Estimates, from a fitted model

Columns: ML-estimated direct bandgap [electronvolts]; ML-estimated bulk modulus [GPa]
Tl3SbO3, 1.89, 23.9
MnAs0.1V1.9O6, 1.49, 85
BeHg3Se4, 0.67, 57
Li3FeAsCO7, 3.64, 67
YAgO2, 4.41, 116
PtSi3As3, 1.34, 110
Na8H5O5W (P-1, #2), 3.13, 31.3
GeS0.6Se0.4, 1.41, 38.8